Machine-learning estimates for possibly hypothetical materials

We ran ML-r2SCAN on a neutral Mo vacancy in Mo2Co3Ir3 (space group Amm2) (Mo-rich) and found that its defect formation energy is 2.4 eV.
We ran ML-r2SCAN on a neutral Mn vacancy in Mn6P6Se14S7 (space group P213) (Mn-rich) and found that its defect formation energy is 2.7 eV.
We ran ML-r2SCAN on a neutral Rb vacancy in Rb2CrO4 (space group Pnma) (Rb-rich) and found that its defect formation energy is 5.5 eV.
We ran ML-r2SCAN on a neutral Se vacancy in Sr4Sb2Se (space group Pnma) (Se-rich) and found that its defect formation energy is 5.0 eV.
We ran ML-r²SCAN+U on neutral V_Al in AlCrO₂ (space group R3̄m) (aluminum-rich environment) and found that its defect formation energy is 2.4 eV.
We ran ML-r2SCAN on neutral V_Ti in Ti₃CrC₄ (space group P6₃/mmc) (titanium-rich environment) and found that its defect formation energy is 5.7 eV.
When neutral V_Zn in AgCuZnCaTe₄ (space group I4̄) (zinc-rich environment) is calculated with ML-r2SCAN, the defect formation energy is 1.8 eV.
When neutral V_Se in Ca₂₇Po₂Se₂₅ (space group Immm) (selenium-rich environment) is calculated with ML-r2SCAN, the defect formation energy is 5.1 eV.